A fitted model's guesses for known or invented materials (not simulated directly)

| crystal | method | unrelaxed work of separation [J/m²] |
|---|---|---|
| monolayer WSSe (S side down) on Al(110) | ML-r2SCAN+rVV10 | 0.59 |
| monolayer TiS3 on Al(111) | ML-r2SCAN+rVV10 | 1.41 |